Calculated results with some random noise added

monoclinic HfO2, Si_Hf-Zr_Hf pair by approximate HSE06 (remark: some electrons of Si_Hf–Zr_Hf(-2) may be the host's own) -> CBM-referenced depth of ε(-1/-2) 0.89 eV